Machine-learning estimates, not calculations

At the ML-predicted HSE06 level, the F interstitial next to As substituting for O in α-quartz O2Si [P3_221] shows an Eb (positive = bound) for (As_O-F_i)⁺ formed from As_O⁺ + F_i⁰ of 3.85 eV.